Properties predicted by machine learning for real and hypothetical materials (not first-principles results).

Calculations on Cs$_{2}$N$_{3}$F$_{9}$ (#2) with ML-r²SCAN yield an electronic part of the relative permittivity at the r²SCAN level of 2.1.